# Machine-learning estimates for known or invented materials (not first-principles results)

- pyrochlore Ir<sub>2</sub>Y<sub>2</sub>O<sub>7</sub>, (110) face: ML-r2SCAN work function φ 4.41 eV
- hexagonal Al<sub>12</sub>Hf<sub>7</sub>Mg<sub>2</sub> [P-6]: ML-r2SCAN plasma energy ħω_p 2.72 eV
- P-4m2 AlInAs2(001) [zincblende (100)] on Pm-3m PbTiO3(100): ML-r²SCAN+rVV10 with HSE06 band edges valence band offset ΔE<sub>v</sub> (positive if lower in PbTiO<sub>3</sub>) 1.59 eV
- monoclinic CoGa<sub>15</sub>Zn<sub>11</sub>Cs<sub>2</sub>O<sub>36</sub> [P2<sub>1</sub>/c]: ML-r²SCANh formation enthalpy -1.93 eV atom⁻¹
- film of Ta<sub>3</sub>Sc on a-ZrO<sub>2</sub>: ML-r2SCAN (remark: a learned potential made the glass) work of adhesion W<sub>ad</sub> for rigid separation 4.24 J m⁻²
- trigonal In<sub>2</sub>CdAs<sub>2</sub>Te [P3m1], N substituting for Te: ML-r²SCAN+rVV10 with HSE06 band edges (remark: further charges may be stable) acceptor level (0/−) above E<sub>v</sub> 0.03 eV
- amorphous Sn50In50 oxide: ML-r²SCAN+rVV10 (remark: a learned potential made the glass) ρ 6.74 g/cm3
- amorphous In62Al29Zr9 oxide: ML-r²SCAN+rVV10 (remark: a learned potential made the glass) elastic modulus 117 GPa
- amorphous Ga–As–Se (12 at.% Ga, 7 at.% As and 81 at.% Se): ML-r²SCAN+rVV10 (remark: a learned potential made the glass) formation energy per atom -0.12 eV atom⁻¹
- amorphous SiO<sub>2</sub>–HfO<sub>2</sub> dielectric stack incorporating a layer of Ag–C–O with cation fractions of 75% Ag and 25% C: ML-r2SCAN (remark: a learned potential made the glass; this method failed a lab check; the HfO2 is largely crystalline) ΔV<sub>T</sub> -0.923 V
- monoclinic BiAgNaF<sub>5</sub> [C2/c]: ML-r2SCAN average electron effective mass 1.55 mₑ
- I4/mmm WSi2(001) on P63/mmc AgAlO2(10-10): ML-r²SCAN+rVV10 with HSE06 band edges (remark: this method failed a lab check) Schottky barrier height for electrons 0.75 eV